In$_{0.25}$Ga$_{0.75}$As$_{0.3125}$Sb$_{0.6875}$–In$_{0.125}$Ga$_{0.875}$As$_{0.3125}$Sb$_{0.6875}$ heterointerface (substrate: InAs(001))
functional: ML-HSE06 + SOC
remark: this method failed a lab check
valence band offset ΔE$_{v}$ (positive if lower in the second layer): -0.02 eV

CaFe2O4-type BaLa$_{2}$O$_{4}$, Y$_{Ba}$
functional: ML-HSE06
remark: further charges may be stable
(+/0) charge transition level above the VBM: 4.54 eV

SrVO$_{3}$ (110) covered by Pt (001)
functional: ML-r²SCAN+rVV10
remark: this method failed a lab check
ideal work of separation: 1.41 J/m2

KMgF$_{3}$ (100)/PbS (100) heterointerface
functional: ML-r²SCAN+rVV10 with HSE06 band edges
valence band offset ΔE$_{v}$ (positive if lower in the substrate): -4.94 eV